# Learned estimates of DFT results for real and hypothetical materials (not first-principles results)

At the ML-r2SCAN level, a (010) slab of orthorhombic Al₂Si₃ [Cmcm] shows a surface energy of 0.82 J/m2. At the ML-r²SCAN+rVV10 level, the (10-11) surface of Bi3TeS2 [P-3m1] shows a surface energy of 0.44 J/m2.